At the ML-r2SCAN+rVV10 level, monoclinic barium indium phosphide (BaIn₂P₂) (P2₁/m) shows a hole mass of 0.6 m₀.